Within ML-r²SCAN, Sc4Ir12B15 [P-1] is found to have a predicted band gap of 0.0 eV.

Within ML-r2SCAN+rVV10, Rb3KAu2As2 [Pm] is found to have a mean electron mass of 0.4 m_e.

Within ML-r2SCAN+rVV10, triclinic C₁₆H₁₂Cl₂O₂S [No. 2] is found to have a predicted band gap of 3.2 eV.

Within ML-r2SCAN+U+rVV10, tetragonal NaMn₃Br₈ [No. 139] is found to have a predicted band gap of 0.0 eV.

Within ML-HSE06 + spin-orbit coupling, the interface of In₀.₆₈₇₅Al₀.₃₁₂₅As₀.₅P₀.₅ with In₀.₁₈₇₅Al₀.₈₁₂₅As₀.₅P₀.₅ grown on GaAs(001) (remark: this method failed a lab check) is found to have a hole barrier from the first layer into the second of 0.4 eV.

Within an ML model of a dielectric-dependent hybrid + spin-orbit coupling, SrTiO3/PbGeO3 on NaNbO3(001) (remark: this method failed a lab check) is found to have an electron barrier from the first layer into the second of -2.0 eV.

Within ML-r2SCAN+rVV10 with HSE06 band edges, the hexagonal zinc oxide (10-10)/monoclinic titanium trisulfide (001) heterojunction is found to have a valence offset (film less substrate) of -0.6 eV.

Within ML-r²SCAN, a neutral Te vacancy in AlSTe [Pnma] (Te-rich) is found to have a defect formation energy of 0.8 eV.